Learned estimates of DFT results for possibly hypothetical materials.

Sb on Ge's site in Ag2GeO3 in P212121 was studied in ML-r2SCAN with HSE06 band edges (remark: further charges may be stable), where its (+1/0) level's depth below the conduction band minimum equals 0.2 eV.
CaGaSiO<sub>4</sub>F(100) in C2/c, #15 was studied in ML-DFT (r2SCAN), where its estimated energy gap at the surface equals 4.3 eV.
Within ML-r2SCAN+rVV10, calcium magnesium nitride (10-11) covered by Na<sub>2</sub>PtO<sub>2</sub>(001), fit 3 is found to have a dipole-induced potential shift at the interface of -1.2 eV.
HfNF in Pmmn, #59 (absolute temperature 300 K) was studied in ML-r2SCAN+rVV10, where its phonon thermal conductivity parallel to c equals 2.5 W m-1 K-1.